crystal, symmetry, functional, result
SrIrAl4, Pmma, ML-r2SCAN, saturation magnetisation μ_0M_s 0.036 T
Bi3Np2S7, Cmmm, ML-r2SCAN+rVV10, Fermi-surface rms average of vF 2.69 ×10⁵ m/s